Crystal & Symmetry & Theory & Remark & Result \\
\hline
trigonal GeIn$_{4}$Te$_{7}$ & P$\bar{3}$m1 & ML-HSE06+D3 & - & estimated band gap 0.09 eV \\
interface between Au(111) and GaN(11$\bar{2}$0) & - & ML-r2SCAN+rVV10 & this method failed a lab check & separation work 1.38 J/m2 \\